Approximate values from a learned model for real and hypothetical materials (not simulated directly).

With ML-DFT (r2SCAN), we obtain for Y2Cu3Au (Fmmm) a plasma frequency of 4.85 eV.
Calculations on Sn4MoPt24Au3 (Imm2) with ML-DFT (r2SCAN) yield a plasma frequency of 2.97 eV.
With ML-DFT (r2SCAN), we obtain for Hf$_{2}$Rh$_{5}$Pt (Pbam, orthorhombic) a plasma frequency of 5.05 eV.
Calculations on In$_{2}$CuTe$_{2}$Mo$_{6}$Au$_{8}$ (R$\bar{3}$, rhombohedral) with ML-DFT (r2SCAN) yield a plasma frequency of 2.41 eV.
Calculations on Sr$_{2}$MgGe (P2$_{1}$/m, monoclinic) with ML-DFT (r2SCAN) yield a plasma frequency of 1.32 eV.
Calculations on ordered Ta$_{0.5}$Nb$_{0.5}$Sb$_{2}$ (Cm, monoclinic) with ML-DFT (r2SCAN) yield a plasma frequency of 1.14 eV.
Calculations on ScHf (P$\bar{6}$m2, hexagonal) with ML-DFT (r2SCAN) yield a plasma frequency of 3.47 eV.
With ML-DFT (r2SCAN), we obtain for Ca$_{8}$Zr$_{9}$Ag$_{3}$As$_{8}$Pd$_{24}$ (I$\bar{4}$m2, tetragonal) a plasma frequency of 2.20 eV.
With ML-r²SCAN+rVV10, we obtain for Y12BiAs2P2N4 (Cmcm) a plasma frequency of 2.06 eV.
With ML-DFT (r2SCAN), we obtain for Au$_{6}$InSb (I4/mmm, tetragonal) a plasma frequency of 6.14 eV.
With ML-DFT (r2SCAN), we obtain for AcNi$_{2}$As$_{2}$ (Imm2, orthorhombic) a plasma frequency of 3.47 eV.
Calculations on MgFe$_{4}$Al$_{8}$ (I4/mmm, tetragonal) with ML-DFT (r2SCAN) yield a plasma frequency of 3.93 eV.
Calculations on Ta$_{2}$Co$_{2}$Au (P$\bar{3}$m1, trigonal) with ML-DFT (r2SCAN) yield a plasma frequency of 2.93 eV.
Calculations on O$_{2}$PdPtIn$_{4}$ (Amm2, orthorhombic) with ML-DFT (r2SCAN) yield a plasma frequency of 4.16 eV.
Calculations on Zr2TiZn (P63mc) with ML-DFT (r2SCAN) yield a plasma frequency of 2.25 eV.
Calculations on Li$_{3}$Sn$_{3}$B$_{2}$C$_{3}$ (P1, triclinic) with ML-r²SCAN+rVV10 yield a plasma frequency of 4.46 eV.
Calculations on Al$_{3}$Au$_{2}$Ba$_{4}$ (C2/m, monoclinic) with ML-DFT (r2SCAN) yield a plasma frequency of 2.38 eV.
Calculations on Zr$_{8}$ZnAu$_{3}$ (P4/mmm, tetragonal) with ML-DFT (r2SCAN) yield a plasma frequency of 3.35 eV.
Calculations on PtIn$_{3}$Ga (C2/m, monoclinic) with ML-DFT (r2SCAN) yield a plasma frequency of 5.43 eV.
With ML-DFT (r2SCAN), we obtain for Ba$_{5}$Sn$_{13}$ (Immm, orthorhombic) a plasma frequency of 3.10 eV.
With ML-DFT (r2SCAN), we obtain for ordered Hf$_{5.25}$Zr$_{1.75}$Sn$_{2}$ (P$\bar{6}$2m, hexagonal) a plasma frequency of 2.23 eV.
With ML-DFT (r2SCAN), we obtain for Y$_{2}$Pt$_{4}$Al$_{3}$Ge (P$\bar{4}$m2, tetragonal) a plasma frequency of 4.28 eV.
With ML-DFT (r2SCAN), we obtain for Ti$_{6}$ZnAl$_{3}$ (P2$_{1}$/m, monoclinic) a plasma frequency of 1.68 eV.
Calculations on LiAs (I4/mcm, tetragonal) with ML-r²SCAN+rVV10 yield a plasma frequency of 3.99 eV.